1. Be₂BaK₂H₈ (space group R3̄m): ML-DFT (r2SCAN) estimated band gap 4.50 eV